Task: estimate the ML-DFT-r2SCAN result for GeSi2W5 in I4/mcm.
Answer: imaginary part of the interband dielectric function at 0.75 eV 72

Task: estimate the ML-DFT-r2SCAN result for Nb3Pd3Rh2 in Pmmm.
Answer: imaginary part of the interband dielectric function at 0.75 eV 59

Task: estimate the ML-DFT-r2SCAN result for GaMn3 in Pm-3m.
Answer: imaginary part of the interband dielectric function at 0.75 eV 41.6

Task: estimate the ML-DFT-r2SCAN result for Au4Ga2Mg in R-3m.
Answer: imaginary part of the interband dielectric function at 0.75 eV 61

Q: What does ML-DFT-r2SCAN give for ordered Ta0.75Nb0.25V2 in P3m1?
A: The imaginary part of the interband dielectric function at 0.75 eV is 54.

Q: What does ML-DFT-r2SCAN give for Al14Zn11Pd8Pt in Immm?
A: The imaginary part of the interband dielectric function at 0.75 eV is 57.

Task: estimate the ML-DFT-r2SCAN result for Ge2ScSn3 in P4mm.
Answer: imaginary part of the interband dielectric function at 0.75 eV 74

Q: What does ML-DFT-r2SCAN give for Mg4Ti8V2ReAs5N10 in P4/nmm?
A: The imaginary part of the interband dielectric function at 0.75 eV is 24.2.

Task: estimate the ML-DFT-r2SCAN result for Ga3La4Sc6Te3 in P-62m.
Answer: imaginary part of the interband dielectric function at 0.75 eV 28.3

Task: estimate the ML-DFT-r2SCAN result for GeIn3Ir2S3 in P-62m.
Answer: imaginary part of the interband dielectric function at 0.75 eV 11.9

Q: What does ML-DFT-r2SCAN give for Ce3YIn4Co6Ru2 in P-4m2?
A: The imaginary part of the interband dielectric function at 0.75 eV is 45.7.

Task: estimate the ML-DFT-r2SCAN result for Hf5Sb7Sr in Cmcm.
Answer: imaginary part of the interband dielectric function at 0.75 eV 23.7